{"compound": "LaxBi1−xScO3 (x = 0.5)–KTaxNb1−xO3 (x = 0.75) heterointerface on a (001) YLuO3 substrate", "method": "an ML model of a dielectric-dependent hybrid+SOC", "remark": "this method failed a lab check", "VBO (La0.5Bi0.5ScO3 − KTa0.75Nb0.25O3) [eV]": 0.74}